ClCeN2 (No. 166)
functional: ML-r2SCAN
average interband dielectric loss factor ε″ over the 800–2500 nm band: 4.9

Tl2SnS3 (No. 12)
functional: ML-r2SCAN+rVV10
maximum longitudinal phonon frequency at the Gamma point: 367 cm^-1